Estimated by a model fitted to DFT

With surrogate r2SCAN+rVV10, we obtain for cubic VFeSb(110) on top of rhombohedral KYS2(10-14) a work of separation of 0.89 J/m².
With surrogate r2SCAN+rVV10, we obtain for hexagonal Tl(0001) on top of rhombohedral Ti2O3(11-20) a work of separation of 0.61 J/m².
With surrogate r2SCAN+rVV10, we obtain for tetragonal Ba2PbO4(110) on top of rhombohedral GeTe(11-20) a work of separation of 0.84 J/m².
Calculations on hexagonal Ta4AlC3(0001) on top of trigonal Co2AlSi2(01-11) with surrogate r2SCAN+rVV10 yield a work of separation of 4.41 J/m².
With surrogate r2SCAN+rVV10, we obtain for tetragonal MnIr(110) on top of cubic LaRh2(110) a work of separation of 3.79 J/m².
With surrogate r2SCAN+rVV10, we obtain for cubic MgAg(100) on top of cubic Li3Sb(111) (remark: this method failed a lab check: work of separation) a work of separation of 1.05 J/m².
With surrogate r2SCAN+rVV10, we obtain for P63/mmc Ru(0001) on F-43m GaAs(110) (remark: this method failed a lab check: work of separation) a work of separation of 2.51 J/m².
Calculations on Sr(111) deposited on Mo-terminated Mo3Si(001) with surrogate r2SCAN+rVV10 (remark: this method has passed no lab check, and failed one on pairs that react) yield a work of separation of 1.93 J/m².